Surrogate-model predictions

According to surrogate r2SCAN+rVV10, β-PbF2(111) with a cubic FeRh(110) overlayer (remark: this method failed a lab check: work of separation) has an interfacial work of separation of 1.08 J m-2.

At the surrogate r2SCAN+rVV10 level, Pm-3m HoMg(110) on Fd-3m ZrW2(110) shows an interfacial work of separation of 3.41 J m-2.

According to surrogate r2SCAN+rVV10, cubic AlP(110) with an orthorhombic SrRuO3(100) overlayer (remark: this method failed a lab check: work of separation) has an interfacial work of separation of 2.21 J m-2.

According to surrogate r2SCAN+rVV10, Fm-3m HoTe(100) on P-62m TaN(10-10) has an interfacial work of separation of 2.46 J m-2.

At the surrogate r2SCAN+rVV10 level, rhombohedral SrSn2As2(0001) with a monoclinic Pt6Si5(001) overlayer shows an interfacial work of separation of 1.55 J m-2.

According to surrogate r2SCAN+rVV10, P63/mmc MoTe2(0001) on P-62m CaAgAs(0001) has an interfacial work of separation of 0.47 J m-2.

According to surrogate r2SCAN+rVV10, body-centered tetragonal In(001) with a cubic LaMg(111) overlayer has an interfacial work of separation of 2.3 J m-2.

According to surrogate r2SCAN+rVV10, tetragonal Nb4O5(201) with an antifluorite Ir2P(111) overlayer has an interfacial work of separation of 2.43 J m-2.

According to surrogate r2SCAN+rVV10, hexagonal Hf5Si3(10-11) with a TiSi2(111) (Fddd) overlayer has an interfacial work of separation of 3.46 J m-2.

At the surrogate r2SCAN+rVV10 level, Fdd2 Sr3As4(010) on Immm LiC(101) shows an interfacial work of separation of 0.5 J m-2.

According to surrogate r2SCAN+rVV10, I4/mmm NbPd3(112) on P63/mmc Mo2GaC(0001) has an interfacial work of separation of 4.7 J m-2.

At the surrogate r2SCAN+rVV10 level, L12 Ni3Si(110) with a hexagonal WN(0001) overlayer shows an interfacial work of separation of 6.16 J m-2.

According to surrogate r2SCAN+rVV10, monoclinic NbTe2(20-1) with an AlB2-type ThNi2(10-10) overlayer has an interfacial work of separation of 2 J m-2.

According to surrogate r2SCAN+rVV10, tetragonal TiH2(101) with a tetragonal Hf2Si(101) overlayer has an interfacial work of separation of 2.37 J m-2.

At the surrogate r2SCAN+rVV10 level, cubic Rb2SnCl6(111) with a rhombohedral Sb2Te2Se(0001) overlayer shows an interfacial work of separation of 0.24 J m-2.

According to surrogate r2SCAN+rVV10, I4/mcm V5Si3(100) on P4/mmm BaNb4O6(001) has an interfacial work of separation of 2.42 J m-2.

At the surrogate r2SCAN+rVV10 level, hexagonal Tm(10-10) with a tetragonal Ta2Se(001) overlayer shows an interfacial work of separation of 1.66 J m-2.

At the surrogate r2SCAN+rVV10 level, chalcopyrite CuBS2(110) with a fcc Co(111) overlayer (remark: this method failed a lab check: work of separation) shows an interfacial work of separation of 1.76 J m-2.

At the surrogate r2SCAN+rVV10 level, tetragonal Cu2HgSiTe4(001) with an orthorhombic CaBr2(010) overlayer shows an interfacial work of separation of 0.26 J m-2.

According to surrogate r2SCAN+rVV10, TiSi2-type RuAl2(111) with a trigonal BaMg2Bi2(10-11) overlayer has an interfacial work of separation of 1.41 J m-2.

At the surrogate r2SCAN+rVV10 level, cubic TiN(100) with a cubic YB6(110) overlayer shows an interfacial work of separation of 2.04 J m-2.

According to surrogate r2SCAN+rVV10, Fm-3m LaH2(111) on P63/mmc Ti2AlN(0001) has an interfacial work of separation of 2.21 J m-2.

At the surrogate r2SCAN+rVV10 level, cubic BAs(100) with a bcc Cr(100) overlayer (remark: this method failed a lab check: work of separation) shows an interfacial work of separation of 3.09 J m-2.

According to surrogate r2SCAN+rVV10, chalcopyrite CuInTe2(103) with a hexagonal Cd(10-10) overlayer (remark: this method failed a lab check: work of separation) has an interfacial work of separation of 0.93 J m-2.

At the surrogate r2SCAN+rVV10 level, cubic CeO2(111) with a cubic ZnS(111)A overlayer shows an interfacial work of separation of 1.02 J m-2.

At the surrogate r2SCAN+rVV10 level, orthorhombic Y3TaO7(010) with a cubic Nb3Sn(100) overlayer (remark: this method failed a lab check: work of separation) shows an interfacial work of separation of 1.67 J m-2.

At the surrogate r2SCAN+rVV10 level, CaCu5-type ThIr5(11-21) with a trigonal Ti3O(0001) overlayer shows an interfacial work of separation of 5.75 J m-2.

At the surrogate r2SCAN+rVV10 level, MAX-phase Ti2AlN(10-10) with a cubic YP(100) overlayer shows an interfacial work of separation of 1.16 J m-2.

According to surrogate r2SCAN+rVV10, cubic RuAl(111) with a monoclinic Co2Al9(101) overlayer has an interfacial work of separation of 4.98 J m-2.

At the surrogate r2SCAN+rVV10 level, hexagonal MoTe2(0001) with an orthorhombic TlAgTe(100) overlayer shows an interfacial work of separation of 0.31 J m-2.

At the surrogate r2SCAN+rVV10 level, Sc(0001)/orthorhombic perovskite-structured CaTiO3(100) (remark: this method failed a lab check: a work of adhesion's change between two substrates) shows an interfacial work of separation of 2.67 J m-2.

At the surrogate r2SCAN+rVV10 level, cubic HoTl(100) with a tetragonal Zr3Te(110) overlayer shows an interfacial work of separation of 3.01 J m-2.